compound  space group  case  method  remark  result
Zn2P2S6(0001) slab  R-3  from the bulk band edges  ML-HSE06  -  IP 6.7 eV
Y3Zn11(100) slab  Immm  -  ML-r2SCAN  -  surface formation energy 1.3 J/m²
amorphous La0.42Al0.34Te0.24O1.62  -  -  ML-r2SCAN+rVV10  a learned potential made the glass  mass density 5.2 g cm⁻³
CaNi2P2  I4/mmm  neutral P vacancy (V_P), P-rich limit  ML-r2SCAN  -  E_f 2.7 eV
interface of Pb0.5Sr0.5SnO3 with Na0.5K0.5NbO3 on a (001) BiAl0.25Sc0.75O3 substrate  -  -  an ML model of a dielectric-dependent hybrid with spin–orbit coupling  this method failed a lab check  barrier height for holes going from Sr0.5Pb0.5SnO3 to K0.5Na0.5NbO3 0.6 eV
Sr3Al2O6  I4/mmm  -  ML-r2SCAN  -  modulus of rigidity 74 GPa
amorphous Si0.5Y0.31Ta0.19O1.94  -  -  ML-r2SCAN  a learned potential made the glass  formation energy per atom (ΔE_f) -3.2 eV atom⁻¹
VBO4  Cmcm  -  ML-r2SCAN+U  -  conduction-band effective mass 2.4 mₑ